Surrogate-model predictions

According to estimated r2SCAN+rVV10, cubic NiSi₂ (110) on a rhombohedral AgScO₂ (112̄0) substrate (remark: this method failed a lab check: work of separation) has a work of separation of 1.15 J/m². At the estimated r2SCAN+rVV10 level, cubic Au (110) on a rhombohedral PdCoO₂ (011̄5) substrate shows a work of separation of 2.06 J/m². According to estimated r2SCAN+rVV10, cubic LaPt₂ (110) on a cubic Ca (110) substrate has a work of separation of 2.33 J/m². According to estimated r2SCAN+rVV10, orthorhombic Sr₂Sn (001) on an orthorhombic NaMgF₃ (010) substrate has a work of separation of 0.57 J/m². At the estimated r2SCAN+rVV10 level, tetragonal Nb₄O₅ (201) on a hexagonal InGaO₃ (0001) substrate (remark: this method failed a lab check: work of separation) shows a work of separation of 2.01 J/m². According to estimated r2SCAN+rVV10, tetragonal BaWO₄ (001) on an orthorhombic PbBi₂S₄ (001) substrate has a work of separation of 0.42 J/m². At the estimated r2SCAN+rVV10 level, orthorhombic CoB (110) on a cubic NbN (100) substrate shows a work of separation of 3.13 J/m². At the estimated r2SCAN+rVV10 level, tetragonal CdAs₂ (110) on an orthorhombic SnS (100) substrate shows a work of separation of 0.62 J/m². According to estimated r2SCAN+rVV10, tetragonal CuGaS₂ (110) on a tetragonal CsAuCl₃ (112) substrate has a work of separation of 0.43 J/m². According to estimated r2SCAN+rVV10, cubic LiBr (100) on an orthorhombic NdScO₃ (100) substrate has a work of separation of 0.67 J/m². At the estimated r2SCAN+rVV10 level, hexagonal VP (101̄0) on a hexagonal WN (101̄2) substrate shows a work of separation of 3.59 J/m². According to estimated r2SCAN+rVV10, hexagonal Dy (101̄1) on a tetragonal GeO₂ (110) substrate (remark: this method failed a lab check: work of separation) has a work of separation of 3.59 J/m².